This document contains no calculations or measurements, only machine-learned estimates of what each named method would give. Some random noise has been added.

Estimated HSE06 | the first-neighbour pair formed by substitutional Co on the Mo site and a single N atom replacing S in MoS2 (P63/mmc) | neutral-pair binding energy | -0.08 eV
Next is Sn on a host lattice site placed at the YRh (relaxed from COD 2310893)-on-Si(111) interface (remark: an idealized interface), where estimated r2SCAN puts the segregation energy per atom (most stable interface position minus a position inside the semiconductor) at -0.9 eV.
For the first-neighbour pair formed by one Mn atom in an interstitial position and an extra C atom between lattice sites in Ge, we find the estimated HSE06 pair stabilization energy (energy saved by combining two neutral defects into a neutral complex) to be about 2.5 eV.
The estimated HSE06 functional places the binding energy for HfZrO4 with an extra Zn atom between lattice sites sitting right next to a single Hf vacancy (remark: all defects neutral) at about 9.3 eV.
The estimated r2SCAN data give the segregation energy for In occupying one Si site at the interface of Si(111) with an overlayer of Gd5Si3 (relaxed from COD 1533596) (remark: an idealized interface) as -1.78 eV.
Here the relaxed separation energy per unit area for Pd(001) deposited over Mg at a dose of 3.1e14 cm^-2 on Sr-ended SrSnO3(010) (orthorhombic perovskite structure) (remark: not checked against measurements) is given by estimated r2SCAN as 1.29 J/m².
Estimated HSE06 puts the pair binding energy (energy of the isolated neutral defects minus that of the neutral pair) for Cl substituting for N in the first coordination shell of Pd at a site normally held by Al in wurtzite AlN at 3.0 eV.
We consider the C interstitial immediately neighbouring the Ni_Hf substitutional defect in hafnon, HfSiO4, for which the estimated HSE06 binding energy (drop in energy from two distant neutral defects to one neutral pair) is 4.6 eV.
We consider Fe at an interstitial site directly beside the Mn interstitial in 3C-SiC, for which the estimated HSE06 pair binding energy (neutral charge states, negative if unbound) is about 2.63 eV.
The estimated r2SCAN+rVV10 value of the interfacial work of separation (both surfaces relaxed, impurity retained by the one that binds it more strongly) for the Co(0001)-on-Ta-ended TaN(10-11) (tungsten carbide structure) interface carrying 7.6e14 S atoms per square centimetre (remark: this method has passed no lab check, and failed one on pairs that react) is 2.13 J/m2.
Within the estimated r2SCAN approximation, the interfacial work of separation (both surfaces relaxed, impurity retained by the one that binds it more strongly) for the Pd(001)/rutile-type RuO2(100) junction incorporating 10.8 atoms/nm² of O (remark: not checked against measurements) takes the value 1.21 J/m².
Question: For the Cu_i defect held at the vacancy-centred SbV cluster in germanium, what is the interstitial binding energy (relative to the existing neutral cluster and a distant neutral interstitial, positive if bound) in estimated HSE06? Answer: 3.3 eV.
Density functional theory with estimated HSE06 puts the neutral-pair binding energy (positive when the pair is more stable than its separate neutral parts) for a complex of Sn at a site normally held by Si and a vacant Si site at nearest-neighbour separation in SiGe (F-43m) at about 0.55 eV.
The estimated r2SCAN value of the solute segregation energy (energy with the dopant at its preferred interface site less that with it in the semiconductor) for TaSi2 (CrSi2 type) on Ge(111) with the Be_Ge substitutional defect at the interface (remark: an idealized interface) is -0.41 eV.
For reference, the estimated HSE06 binding energy (drop in energy from two distant neutral defects to one neutral pair) for HfZrO4 containing O at an interstitial site and interstitial Fe as nearest neighbours is about 3.6 eV.
Evaluating the defect-pair binding energy for Cu substituting for Si paired with Cu substituting for Si at nearest-neighbour distance in SiGe, ordered as zinc blende (the real alloy is random) (remark: all defects neutral) with estimated HSE06 gives 0.34 eV.
